Estimated by a model fitted to DFT

At the ML-r2SCAN+rVV10 level, L21 Co2MnAl(111) on a tetragonal YB4(100) substrate shows an ideal work of separation (W_sep) of 3.9 J/m2.
According to ML-r2SCAN+rVV10, Cmcm AgCuS(110) on Fd-3m C(100) has an ideal work of separation (W_sep) of 1.3 J/m2.
At the ML-r2SCAN+rVV10 level, fcc Cu(110) on a CrB-type TaB(010) substrate shows an ideal work of separation (W_sep) of 4.2 J/m2.
At the ML-r2SCAN+rVV10 level, bcc Li(111) on a cubic CoSi2(111) substrate shows an ideal work of separation (W_sep) of 2.4 J/m2.
According to ML-r2SCAN+rVV10, Fm-3m Ca(100) on P4/nmm BaHCl(001) (remark: this method failed a lab check: work of separation) has an ideal work of separation (W_sep) of 0.3 J/m2.
At the ML-r2SCAN+rVV10 level, L12 Ni3Si(110) on a hexagonal SrPd5(11-21) substrate shows an ideal work of separation (W_sep) of 3.4 J/m2.
According to ML-r2SCAN+rVV10, monoclinic Ni3Sn4(100) on a rhombohedral PtTe(0001) substrate has an ideal work of separation (W_sep) of 1.5 J/m2.
According to ML-r2SCAN+rVV10, tetragonal ZrS(001) on a monoclinic MgWO4(110) substrate (remark: this method failed a lab check: work of separation) has an ideal work of separation (W_sep) of 0.6 J/m2.
According to ML-r2SCAN+rVV10, orthorhombic VB(010) on a hexagonal YCuO2(11-20) substrate (remark: this method failed a lab check: work of separation) has an ideal work of separation (W_sep) of 2.6 J/m2.
At the ML-r2SCAN+rVV10 level, trigonal Ti6O(0001) on a bcc Na(111) substrate shows an ideal work of separation (W_sep) of 1.3 J/m2.
At the ML-r2SCAN+rVV10 level, fcc Pb(111) on a tetragonal WSi2(110) substrate shows an ideal work of separation (W_sep) of 1.7 J/m2.
According to ML-r2SCAN+rVV10, P63/mmc Lu(10-10) on C2/m Nb6C5(11-1) has an ideal work of separation (W_sep) of 4.2 J/m2.